{"formula": "Hf₄Sn₅Sr₄O₂₂", "sg": "C2/m", "xc": "ML-r2SCANh", "static relative permittivity": 12}